Machine-learning estimates, not calculations

According to ML-HSE, B on Zn's site next to interstitial S in zinc-blende ZnS (F-43m) has a binding energy of the complex (positive = bound) for B_Zn^{•} + S_i^{×} ⇌ (B_Zn-S_i)^{•} of 0.98 eV. According to surrogate HSE, As on N's site next to W on Ga's site in wurtzite GaN (P63mc) (remark: shallow levels aren't counted) has an E_c − ε(+2/+1) of 1.38 eV. According to surrogate HSE, vanadium (V, which isn't a vacancy) on Si's site next to vanadium (V, which isn't a vacancy) on Si's site in 4H-SiC (P63mc) has a binding energy of the complex (positive = bound) for E_F = E_v + E_g/2 of 0.48 eV. At the surrogate HSE level, interstitial Co next to interstitial Ga in β-Ga2O3 (C2/m) shows a binding energy of the complex (positive = bound) for neutral defects of 0.18 eV. According to ML-estimated HSE, the Li–Mo complex (Li_In–Mo_In) in bixbyite In2O3 (Ia-3) has a binding energy of the complex (positive = bound) for Fermi level at the host's own trapped hole's level of 0.28 eV. At the estimated HSE level, migration of the S interstitial in N4Si3 (P63/m) (β-phase, charge state +2) shows a migration barrier of 0.71 eV. According to estimated HSE, Cu on B's site next to Si on B's site in BN (F-43m) (remark: shallow levels aren't counted) has an ε(+1/0) − E_v of 0.6 eV. According to estimated HSE, the Ta–Zn complex (Ta_Zr–Zn_Zr) in m-O2Zr has a binding energy of the complex (positive = bound) for Ta_Zr^{×} + Zn_Zr′′ ⇌ (Ta_Zr-Zn_Zr)′′ of 0.16 eV. At the surrogate HSE level, the Co–Cu complex (Co_i–Cu_i) in α-Al2O3 (R-3c) shows a binding energy of the complex (positive = bound) for Co_i′ + Cu_i^{•} ⇌ (Co_i-Cu_i)^{×} of 1.58 eV. According to estimated HSE, the Mg–K complex (Mg_La–K_i) in hexagonal La2O3 (remark: shallow levels aren't counted) has an ε(+1/0) − E_v of 0.68 eV. At the ML-predicted HSE level, the Al–Li complex (Al_Zn–Li_i) in GaInO4Zn (P2/m) (modeled as an ordered alloy) shows a binding energy of the complex (positive = bound) for n-type limit, E_F = E_c of -0.42 eV. According to surrogate HSE, the N–vacancy complex (N_O–V_Be) in bromellite (BeO) has a binding energy of the complex (positive = bound) for N_O^{••} + V_Be^{•} ⇌ (N_O-V_Be)^{•••} of 4.54 eV. According to ML-estimated r²SCAN, Bi migration by the interstitial mechanism in SnO (P4/nmm) (tetragonal, charge +3) has a migration barrier of 1.05 eV. At the estimated HSE level, the Ag–Ni complex (Ag_Si–Ni_i) in Si-I shows a binding energy of the complex (positive = bound) for Ag_Si^{×} + Ni_i^{×} ⇌ (Ag_Si-Ni_i)^{×} of 0.8 eV. At the ML-predicted HSE level, the W–vacancy complex (W_Ti–V_O) in antiferrodistortive O3SrTi shows a binding energy of the complex (positive = bound) for W_Ti^{×} + V_O^{••} ⇌ (W_Ti-V_O)^{••} of 0.11 eV. At the estimated r²SCAN level, vanadium migration by the interstitial mechanism in CdTe (F-43m) (zinc-blende, charge +1) shows a migration barrier of 0.74 eV. At the ML-estimated HSE level, the N–N complex (N_O–N_O) in monoclinic HfO2 (remark: shallow levels aren't counted) shows an ε(+1/−2) − E_v of 2.59 eV. According to ML-HSE, S on Ge's site next to interstitial Mn in diamond-cubic Ge (Fd-3m) (remark: shallow levels aren't counted) has an ε(+1/0) − E_v of 0.72 eV. At the ML-HSE level, the La–Te complex (La_Mg–Te_O) in B1 MgO shows a binding energy of the complex (positive = bound) for n-type limit, E_F = E_c of 0.19 eV. According to ML-estimated HSE, Se on As's site next to Zn on Ga's site in CuAu-I ordered InGaAs2 (P-4m2) (an ordered alloy) has a binding energy of the complex (positive = bound) for E_F = E_v + E_g/2 of 0.48 eV. According to ML-HSE, C on Zr's site next to S on O's site in HfZrO4 (Pc) (an ordered alloy) has a binding energy of the complex (positive = bound) for C_Zr^{×} + S_O^{×} ⇌ (C_Zr-S_O)^{×} of 2.44 eV. At the estimated HSE level, the Si–C complex (Si_Se–C_i) in 2H-Se2W (P63/mmc) (remark: shallow levels aren't counted) shows an ε(+1/0) − E_v of 0.29 eV. According to surrogate HSE, the Be–N complex (Be_Sn–N_O) in tetragonal rutile O2Sn has a binding energy of the complex (positive = bound) for Be_Sn^{×} + N_O^{×} ⇌ (Be_Sn-N_O)^{×} of 1.75 eV. At the ML-HSE level, the I–C complex (I_O–C_i) in rutile (O2Ti) shows a binding energy of the complex (positive = bound) for I_O^{•} + C_i^{••} ⇌ (I_O-C_i)^{•••} of -0.05 eV.